Values estimated by a neural network for possibly hypothetical materials:

Within ML-DFT-r2SCAN, Pb₂Ni(AlO₃)₂ [C2/c] is found to have a compression modulus of 71 GPa.

Within ML-DFT-r2SCAN, a (201̄)-oriented surface of Sc(O₂)(PO₄) [P2₁/c] (from the bulk band edges) is found to have an IP of 8.4 eV.

CaMgSnS₄ [P4₁22] was studied in ML-DFT-HSE06, where its estimated energy band gap equals 2.4 eV.

A (110)-oriented surface of Sr₂MgCl₆ [P4mm] (from the bulk band edges) was studied in ML-DFT-r2SCAN, where its IP equals 7.7 eV.

Zr2Rh on Si(110) was studied in ML-r2SCAN with HSE06 band edges (remark: this method failed a lab check), where its n-type Schottky barrier equals 0.4 eV.

Pd3Sn on AlGaN2(0001) was studied in ML-DFT-r2SCAN, where its interfacial energy σ equals 1.5 J/m^2.

SiO₂(100) [P4₁2₁2] deposited on Bi₂Se₃O₁₀(100) was studied in ML-r2SCAN+rVV10 (remark: this method failed a lab check), where its work of interfacial separation equals 1.9 J/m^2.

TlGaP₂ [I4̄2d] was studied in ML-DFT-r2SCAN, where its E_form equals -0.2 eV atom⁻¹.

Within ML-DFT-r2SCAN, Ca₅Y₆Sc₉Bi₅S₃₅ [P6₃] is found to have a valence-band hole effective mass of 1.5 m₀.

Within ML-DFT-HSE06, Dy₂GeSe₂S₃ [Immm] is found to have an optical permittivity ε_opt of 6.3.

Within ML-DFT-r2SCAN, the (112) surface of Ba2InMg4Pt3 [P-4m2] is found to have a specific surface energy of 0.7 J/m^2.

I4/mmm SrO2(001) on R-3m NaHF2(11-20), fit 3 was studied in ML-r2SCAN+rVV10 (remark: this method failed a lab check), where its work of interfacial separation equals 0.3 J/m^2.

Within ML-DFT-r2SCAN, Pa₃Co₄Sn₄ [Cmc2₁] is found to have a plasma frequency ω_p of 1.4 eV.

amorphous Hf₂₃.₇Na₇.₁W₄.₆O₆₄.₇ was studied in ML-r2SCAN with HSE06's shift (remark: a learned potential made the glass; this method failed a lab check), where its estimated Tauc optical gap equals 4.4 eV.

Within ML-DFT-r2SCAN, Al₄As₃P [P4̄3m] is found to have an average linear thermal expansion coefficient at room temperature of 4 ×10⁻⁶ K⁻¹.

Within ML-DFT-r2SCAN, a (021)-oriented surface of In₅O₅(OH)Cl₄ [Cmc2₁] is found to have an IP of 7.4 eV.

Within ML-DFT-r2SCAN, the Sc_Y + Y_Sc antisite pair in Y₃ScPd₄ [P4/mmm] (charge: 0) is found to have an E_f (close antisite pair) of 0.0 eV.

WS₂(0001) deposited on Zn₂V₂O₇(021) was studied in ML-r2SCAN+rVV10 (remark: this method failed a lab check), where its work of interfacial separation equals 0.3 J/m^2.

The (130) surface of Y3Sc3Ni9Ge2B2 [C2] was studied in ML-DFT-r2SCAN, where its specific surface energy equals 1.7 J/m^2.

amorphous Ta86Ge9Si5 oxide was studied in ML-r2SCAN+rVV10 (remark: a learned potential made the glass), where its formation energy relative to the pure elements equals -2.9 eV atom⁻¹.

Within ML-r2SCAN+rVV10 with HSE06 band edges, monolayer PtTe2 on Ti2CCl2 (remark: this method failed a lab check) is found to have an n-type Schottky barrier of 0.8 eV.

Within ML-r2SCAN+rVV10, 1L SnO/NbN(100) is found to have an unrelaxed work of adhesion of 1.2 J/m^2.

Within ML-r2SCAN+rVV10, CuPd(110) deposited on BaO(001) (remark: this method failed a lab check) is found to have a work of separation (WoS) of 1.1 J/m^2.

amorphous Nb₂₃.₈La₄.₈B₃.₂O₆₂.₁N₆.₁ was studied in ML-r2SCAN+rVV10 (remark: a learned potential made the glass), where its mass per unit volume equals 4.7 g/cc.